Rough figures, taken from calculations and perturbed at random.

The approximate HSE06 hybrid DFT prediction for the association energy for neutral pair from neutral constituents (positive if bound) of the carbon interstitial next to the fluorine interstitial (Cᵢ–Fᵢ) in diamond cubic silicon (Fd3̄m, #227) is 2.1 eV.
Next is a substitutional gallium impurity at the silicon site next to a substitutional phosphorus impurity at the silicon site (GaSi–PSi) in α-quartz silica, where approximate HSE06 hybrid DFT puts the association energy for neutral pair from neutral constituents (positive if bound) at about 6.5 eV.
As for a vacancy of Ga next to a vacancy of N in wurtzite GaN (P63mc), the association energy for neutral pair from neutral constituents (positive if bound) with approximate HSE06 hybrid DFT comes out at about 4.2 eV.
The predicted association energy for neutral pair from neutral constituents (positive if bound) for a substitutional lanthanum impurity at the calcium site next to a substitutional oxygen impurity at the fluorine site (LaCa–OF) in alpha-calcium fluoride, using approximate HSE06 hybrid DFT, is about 5.38 eV.
